# Predictions of a model fitted to DFT for possibly hypothetical materials

Q: What does ML-r²SCAN+rVV10 give for a-(SiO₂)₀.₇₁(Na₂O)₀.₂₉ (remark: a learned potential made the glass)?
A: The density is 2.40 g/cm³.

Task: estimate the ML-rev-vdW-DF2 result for orthorhombic NiSeS (Imma).
Answer: formation energy -0.27 eV per atom